# Machine-learning estimates for known or invented materials (not simulated directly)

formula & symmetry & system & method & remark & result \\
\hline
amorphous Fe60Co22Mo18 & - & - & ML-r²SCAN & a learned potential made the glass & mass per unit volume 8.52 g cm⁻³ \\
melt-quenched amorphous Te16.7Al15.2Ba6.1O62.1 & - & - & ML-r2SCAN with HSE06's shift & a learned potential made the glass; this method failed a lab check & estimated optical band gap (Tauc) 3.95 eV \\
melt-quenched amorphous Hf14Si12.5Ba10.3O63.2 & - & - & ML-r2SCAN+rVV10 & a learned potential made the glass & Young's modulus 72 GPa \\
(11-20)-oriented Y6Sn2Se5S4 surface & P3m1, trigonal & - & ML-r²SCAN & - & γ_surf 0.74 J m-2 \\
Tl2InTaS5 & Pnma, orthorhombic & - & ML-r2SCAN and HSE06 & - & ε_inf 7.85 \\
Ni3MgNb6 & R-3m, rhombohedral & V_Mg^{0}, Mg-rich growth conditions & ML-r²SCAN & - & formation energy 2.11 eV \\
TiPd3 & P4/nmm, tetragonal & - & ML-GGA-PBEsol & - & G-modulus 89 GPa \\
Pm-3m HoRh(100) on P-3m1 CaMg2Sb2(0001) & - & - & ML-r2SCAN+rVV10 with HSE06 band edges & this method failed a lab check; 4f levels left out & n-SBH 0.55 eV \\
Sc3Ni3P4Rh3 & P3m1, trigonal & - & ML-r²SCAN & without LO-TO splitting & highest phonon wavenumber at q = 0 (without LO–TO splitting) 402 cm^-1 \\
Sc2In2N & R-3m, rhombohedral & - & ML-r²SCAN & - & unscreened plasma frequency 4.32 eV \\
BaLi2Ti4Bi2O13 & R3m, rhombohedral & - & ML-r²SCAN & - & G-modulus 52 GPa \\
Na2CdSi3O8 & R-3m, rhombohedral & - & ML-HSE & - & enthalpy of formation -2.37 eV atom⁻¹ \\